Estimates from a network trained on simulations for possibly hypothetical materials.

When the (001) facet of barium chromium zirconium oxide Ba3Cr2ZrO9 (#5) (from the bulk band edges) is calculated with ML-r²SCAN+U, the ionisation energy is 3.86 eV.

When glassy lanthanum silicon oxide (Si/(La+Si) = 0.34) is calculated with ML-r²SCAN with HSE06's shift (remark: a learned potential made the glass; this method failed a lab check), the predicted optical band gap (Tauc) is 5.74 eV.

We ran ML-r²SCAN+rVV10 on ordered Cs0.5Rb0.5ZnAs (#38) and found that its mh is 0.47 mₑ.

We ran ML-r²SCAN+rVV10 on glassy TiSiAlON (18.5 at.% Ti, 10.8 at.% Si, 5.6 at.% Al, 61.2 at.% O and 3.9 at.% N) (remark: a learned potential made the glass) and found that its formation energy is -3.04 eV atom⁻¹.